Estimates from a network trained on simulations for possibly hypothetical materials

When SrZr on amorphous ZrO2 with 2 O/nm² between them is calculated with ML-DFT (r2SCAN) (remark: a learned potential made the glass), the unrelaxed work of separation is 3.55 J/m^2.
When crystalline Mo3Ti on amorphous silica is calculated with ML-DFT (r2SCAN) (remark: a learned potential made the glass), the unrelaxed work of separation is 2.15 J/m^2.
When largely disordered BaRu on amorphous Al2O3 is calculated with ML-DFT (r2SCAN) (remark: a learned potential made the glass), the unrelaxed work of separation is 2.52 J/m^2.
We ran ML-DFT (r2SCAN) on Ca3Nb on amorphous hafnium oxide, interfacial oxygen 2 nm⁻² (remark: a learned potential made the glass) and found that its unrelaxed work of separation is 3.15 J/m^2.
When crystalline W3AlN4 on amorphous ZrO2 with 7 O/nm² between them is calculated with ML-DFT (r2SCAN) (remark: a learned potential made the glass), the unrelaxed work of separation is 4.62 J/m^2.
When iron on amorphous hafnium oxide, interfacial oxygen 4.5 nm⁻² is calculated with ML-DFT (r2SCAN) (remark: a learned potential made the glass), the unrelaxed work of separation is 2.83 J/m^2.
When Ga3Ir on amorphous zirconia is calculated with ML-DFT (r2SCAN) (remark: a learned potential made the glass), the unrelaxed work of separation is 0.99 J/m^2.
When crystalline Pb3MgN4 on amorphous silica is calculated with ML-DFT (r2SCAN) (remark: a learned potential made the glass), the unrelaxed work of separation is 0.65 J/m^2.
We ran ML-DFT (r2SCAN) on Hf3Mg on amorphous ZrO2 (remark: a learned potential made the glass) and found that its unrelaxed work of separation is 3.38 J/m^2.
We ran ML-DFT (r2SCAN) on largely disordered BeIr on amorphous zirconia (remark: a learned potential made the glass) and found that its unrelaxed work of separation is 3.24 J/m^2.
We ran ML-DFT (r2SCAN) on Ta3Cr on amorphous hafnium oxide (remark: a learned potential made the glass) and found that its unrelaxed work of separation is 3.30 J/m^2.
When CoLu on amorphous ZrO2 is calculated with ML-DFT (r2SCAN) (remark: a learned potential made the glass), the unrelaxed work of separation is 3.75 J/m^2.
When Ga3Al on amorphous silica is calculated with ML-DFT (r2SCAN) (remark: a learned potential made the glass), the unrelaxed work of separation is 0.35 J/m^2.
We ran ML-DFT (r2SCAN) on CrRu on amorphous alumina (remark: a learned potential made the glass) and found that its unrelaxed work of separation is 2.05 J/m^2.
When AlZr on amorphous zirconia, interfacial oxygen 4.5 nm⁻² is calculated with ML-DFT (r2SCAN) (remark: a learned potential made the glass), the unrelaxed work of separation is 3.40 J/m^2.
When crystalline Nb3TaC4 on amorphous alumina is calculated with ML-DFT (r2SCAN) (remark: a learned potential made the glass), the unrelaxed work of separation is 1.23 J/m^2.